Machine-learning estimates, not calculations

## Li(110) on a Pd4Se(110) substrate
ML-predicted r2SCAN+rVV10 results
work of separation: 2.9 J/m²

## La2O2S(01-11) on an InS(010) substrate
ML-predicted r2SCAN+rVV10 results
work of separation: 0.8 J/m²